# Surrogate-model predictions (not first-principles results)

compound; symmetry; case; theory; remark; result
Li₆NCl₃; Pnnm, #58; interstitial chlorine, under the most favorable growth conditions for the defect; ML-r2SCAN with HSE06 band edges; further charges may be stable; energy of defect formation with the Fermi level at the gap centre 2.64 eV
Ba₃ScBi₃; P2₁/c, #14; antisite bismuth on the barium sublattice, under the most favorable growth conditions for the defect; ML-r2SCAN with HSE06 band edges; further charges may be stable; energy of defect formation with the Fermi level at the gap centre 1.76 eV
antimony selenide (Sb₂Se₃); C2/m, #12; bromine substituting for selenium, under the most favorable growth conditions for the defect; ML-r2SCAN+rVV10 with HSE06 band edges; further charges may be stable; energy of defect formation with the Fermi level at the gap centre 0.37 eV
SrCaSn; Pnma, #62; interstitial hydrogen, under the most favorable growth conditions for the defect; ML-r2SCAN with HSE06 band edges; further charges may be stable; energy of defect formation with the Fermi level at the gap centre 0.63 eV
MgZnTeSe; R3m; Li on Zn's site, in the growth that favours it most; ML-r2SCAN+rVV10 with HSE06 band edges; further charges may be stable; energy of defect formation with the Fermi level at the gap centre -0.13 eV
HgGa₄As₄Se; R3m, #160; nitrogen substituting for selenium, under the most favorable growth conditions for the defect; ML-r2SCAN+rVV10 with HSE06 band edges; further charges may be stable; energy of defect formation with the Fermi level at the gap centre 2.70 eV
La₃InO₆; Cmc2₁, #36; interstitial boron; an ML model of the study of a defect (r2SCAN, against HSE06's band edges, with one trapped carrier's self-interaction removed); further charges may be stable; mid-gap defect formation energy in the most favourable chemical-potential limit 0.55 eV
HgS; F-43m; Li on Hg's site, in the growth that favours it most; ML-r2SCAN+rVV10 with HSE06 band edges; further charges may be stable; energy of defect formation with the Fermi level at the gap centre 0.51 eV
Cu₂CaSiTeS₃; Cm, #8; gallium substituting for copper, under the most favorable growth conditions for the defect; ML-r2SCAN with HSE06 band edges; further charges may be stable; energy of defect formation with the Fermi level at the gap centre 2.22 eV
InNbO4; P2/c; Nb on In's site, in the growth that favours it most; ML-r2SCAN with HSE06 band edges; further charges may be stable; energy of defect formation with the Fermi level at the gap centre -1.85 eV
Mg₂(SO₄)S; P222₁, #17; antisite oxygen on the sulfur sublattice, under the most favorable growth conditions for the defect; ML-r2SCAN with HSE06 band edges; further charges may be stable; energy of defect formation with the Fermi level at the gap centre 2.29 eV
Mg2Ge; Fm-3m; Ni on Mg's site, in the growth that favours it most; ML-r2SCAN with HSE06 band edges; further charges may be stable; energy of defect formation with the Fermi level at the gap centre 1.58 eV
Sr₃(SbO₄)₂; P2₁/c, #14; carbon substituting for antimony, under the most favorable growth conditions for the defect; ML-r2SCAN with HSE06 band edges; further charges may be stable; energy of defect formation with the Fermi level at the gap centre 2.39 eV
NaCaHfO₃(OH); P2₁, #4; antisite calcium on the sodium sublattice, under the most favorable growth conditions for the defect; ML-r2SCAN with HSE06 band edges; further charges may be stable; energy of defect formation with the Fermi level at the gap centre 0.43 eV
Cu₂HgIn₂S₅; Cm, #8; arsenic substituting for sulfur, under the most favorable growth conditions for the defect; ML-r2SCAN with HSE06 band edges; further charges may be stable; energy of defect formation with the Fermi level at the gap centre 0.87 eV
lithium hexahydridoplatinate(IV) (Li₂PtH₆); P1, #1; hydrogen vacancy, under the most favorable growth conditions for the defect; ML-r2SCAN with HSE06 band edges; further charges may be stable; energy of defect formation with the Fermi level at the gap centre 0.76 eV
Ge7Te14WS2; Imm2; Te vacancy, in the growth that favours it most; ML-r2SCAN with HSE06 band edges; further charges may be stable; energy of defect formation with the Fermi level at the gap centre 1.11 eV
BaNd₂Si₃O₁₀; P2₁/m, #11; zirconium substituting for neodymium, under the most favorable growth conditions for the defect; ML-r2SCAN with HSE06 band edges; further charges may be stable; energy of defect formation with the Fermi level at the gap centre -0.15 eV
TbInZrS₅; Cmc2₁, #36; antisite terbium on the indium sublattice, under the most favorable growth conditions for the defect; ML-r2SCAN+rVV10 with HSE06 band edges; further charges may be stable; energy of defect formation with the Fermi level at the gap centre 0.69 eV
Zn2TiGe2O8; Cmc21; Be on Zn's site; an ML model of the study of a defect (r2SCAN, against HSE06's band edges, with one trapped carrier's self-interaction removed); further charges may be stable; mid-gap defect formation energy in the most favourable chemical-potential limit 0.53 eV
Bi₂TeSe₂; R3m, #160; antisite selenium on the bismuth sublattice, under the most favorable growth conditions for the defect; ML-r2SCAN+rVV10 with HSE06 band edges; further charges may be stable; energy of defect formation with the Fermi level at the gap centre 1.09 eV
Ti2Ir2BiAs; Pm; Te on As's site, in the growth that favours it most; ML-r2SCAN with HSE06 band edges; further charges may be stable; energy of defect formation with the Fermi level at the gap centre 0.15 eV
Hf₃GeO₈; I4̄2m, #121; chlorine substituting for oxygen, under the most favorable growth conditions for the defect; ML-r2SCAN with HSE06 band edges; further charges may be stable; energy of defect formation with the Fermi level at the gap centre 2.42 eV
Lu₄TlRh₃S₈O₃₆; Cm, #8; interstitial thallium, under the most favorable growth conditions for the defect; ML-r2SCAN with HSE06 band edges; further charges may be stable; energy of defect formation with the Fermi level at the gap centre 1.96 eV
RbCdAs; P2₁3, #198; interstitial rubidium, under the most favorable growth conditions for the defect; ML-r2SCAN with HSE06 band edges; further charges may be stable; energy of defect formation with the Fermi level at the gap centre 1.17 eV
RbTmHfSe₄; P1̄, #2; rubidium vacancy, under the most favorable growth conditions for the defect; ML-r2SCAN with HSE06 band edges; further charges may be stable; energy of defect formation with the Fermi level at the gap centre 0.04 eV
CuP₁₅; P1̄, #2; sulfur substituting for phosphorus; an ML model of the study of a defect (r2SCAN+rVV10, against HSE06's band edges); further charges may be stable; mid-gap defect formation energy in the most favourable chemical-potential limit 0.70 eV
SrSnN₂; P4/nmm, #129; interstitial strontium, under the most favorable growth conditions for the defect; ML-r2SCAN with HSE06 band edges; further charges may be stable; energy of defect formation with the Fermi level at the gap centre 3.31 eV
strontium sulfate (SrSO₄); Pnma, #62; nitrogen substituting for oxygen, under the most favorable growth conditions for the defect; ML-r2SCAN with HSE06 band edges; further charges may be stable; energy of defect formation with the Fermi level at the gap centre 2.41 eV
Tb2S3; Pnma; F on S's site, in the growth that favours it most; ML-r2SCAN with HSE06 band edges; further charges may be stable; energy of defect formation with the Fermi level at the gap centre -0.63 eV
ordered Ba₁.₇₅Sr₀.₂₅CeTiO₆; C2/c, #15; interstitial barium, under the most favorable growth conditions for the defect; ML-r2SCAN with HSE06 band edges; further charges may be stable; energy of defect formation with the Fermi level at the gap centre 3.43 eV
Ag₂ZnIn₂S₅; Cm, #8; interstitial zirconium; an ML model of the study of a defect (r2SCAN, against HSE06's band edges); further charges may be stable; mid-gap defect formation energy in the most favourable chemical-potential limit 2.73 eV